Within ML-r2SCAN, Ti12As3IO2 (space group C2/m, #12) is found to have a transverse acoustic velocity of 3.5 km/s.
Y2Pd2Pt4Si (space group I4/mmm, #139) was studied in ML-r2SCAN, where its transverse acoustic velocity equals 1.8 km/s.